Compound & Symmetry & Functional & Static permittivity \\
\hline
LiMgAlP2 & P2_1/c, No. 14 & ML-r²SCAN & 12.4 \\
Ac2TiO5 & Pna21 & ML-r²SCAN+U and HSE06 & 22.4 \\
Ca5Cr2Se7 & P-1 & ML-r²SCAN & 15.1 \\
GaGdO3 & R-3c, No. 167 & ML-r²SCAN & 34.9 \\
TiS2 & I4/m & ML-HSE06+D3 & 68 \\
RbPr(TeO4)2 & P-1, No. 2 & ML-r²SCAN & 9.9 \\
YbCrO3 & Pm & ML-r²SCAN+U and HSE06 & 15.5 \\
SrInTaO5 & C2/c, No. 15 & ML-r²SCAN & 26.9 \\
NdFe3Mo2O10 & Immm & ML-r²SCAN+U and HSE06 & 30.6 \\
Ba14Sn3Bi12 & C2, No. 5 & ML-r²SCAN and r²SCAN+rVV10 & 22.8 \\
K2PuF7 & C2/c, No. 15 & ML-r²SCAN+U+rVV10 and HSE06 & 7.6 \\
Pr2Sc7Sn2As7O28 & P-1 & ML-r²SCAN+D4 & 14.9 \\
Pb3ZrSi2O9 & Pmm2, No. 25 & ML-r²SCAN & 34.0 \\
FeBAsPO8 & Imm2, No. 44 & ML-r²SCAN+U, with HSE06's ε∞ & 6.9 \\
Na2CuNbS4 & P-42m, No. 111 & ML-r²SCAN & 4.92 \\
HgCr3O8 & C2/m, No. 12 & ML-r²SCAN+U and PBEsol+U & 9.6 \\